Surrogate-model predictions

A substitutional Ag dopant next to a substitutional Sc dopant in diamond cubic Si was studied in ML-estimated HSE06 (remark: shallow levels aren't counted), where its (0/−) CTL above the VBM equals 0.79 eV.
Within estimated HSE06, a Si-on-N substitution next to an Al vacancy defect in 2H-AlN (remark: shallow levels aren't counted) is found to have a (5+/4+) CTL above the VBM of 0.08 eV.
Within estimated HSE06, a Cu-on-Zn substitution next to a Sc-on-Zn substitution in B4 ZnO (remark: shallow levels aren't counted) is found to have a (+/0) CTL above the VBM of 2.23 eV.
A C-on-N substitution next to interstitial K in β-Si₃N₄ was studied in ML-predicted HSE06 (remark: shallow levels aren't counted), where its (2+/+) CTL above the VBM equals 0.45 eV.
Within ML-estimated HSE06, a Fe-on-Al substitution next to a Ge-on-Al substitution in alpha-Al₂O₃ (remark: shallow levels aren't counted) is found to have a (2−/3−) CTL above the VBM of 7.68 eV.
Within ML-predicted HSE06, a Br-on-O substitution next to a Mg-on-Hf substitution in ferroelectric orthorhombic HfO₂ (remark: shallow levels aren't counted) is found to have a (3+/+) CTL above the VBM of 0.84 eV.
A Fe-on-Ti substitution next to a Ni-on-Ti substitution in antiferrodistortive SrTiO₃ was studied in surrogate HSE06 (remark: shallow levels aren't counted), where its (0/−) CTL above the VBM equals 0.91 eV.
Within estimated HSE06, a Ta-on-La substitution next to interstitial H in hexagonal La₂O₃ (space group #164) (remark: shallow levels aren't counted) is found to have a (+/0) CTL above the VBM of 4.59 eV.
Within ML-HSE06, a substitutional Mo dopant next to a substitutional S dopant in cubic diamond (C) (remark: shallow levels aren't counted) is found to have a (2+/+) CTL above the VBM of 2.25 eV.
Si on Ga's site next to interstitial Be in zinc-blende GaP (space group F-43m) was studied in ML-predicted HSE06 (remark: shallow levels aren't counted), where its (3+/+) CTL above the VBM equals 0.63 eV.
Interstitial Cl next to interstitial N in 4H-SiC was studied in ML-estimated HSE06 (remark: shallow levels aren't counted), where its (2+/+) CTL above the VBM equals 0.76 eV.
A Zn-on-Ga substitution next to interstitial N in beta-Ga₂O₃ was studied in ML-estimated HSE06 (remark: shallow levels aren't counted), where its (+/0) CTL above the VBM equals 1.9 eV.
A N-on-As substitution next to a Nb-on-Al substitution in zincblende AlAs (space group #216) was studied in ML-estimated HSE06 (remark: shallow levels aren't counted), where its (0/−) CTL above the VBM equals 2.03 eV.
A substitutional Si dopant next to interstitial N in diamond-cubic Ge was studied in surrogate HSE06 (remark: shallow levels aren't counted), where its (0/−) CTL above the VBM equals 0.49 eV.
Within ML-estimated HSE06, Ag on Ge's site next to C on O's site in rutile GeO2 (space group P42/mnm) (remark: shallow levels aren't counted) is found to have a (+/−) CTL above the VBM of 2.29 eV.
An As-on-In substitution next to a Sn-on-In substitution in ZB InP was studied in ML-HSE06 (remark: shallow levels aren't counted), where its (3+/2+) CTL above the VBM equals 0.31 eV.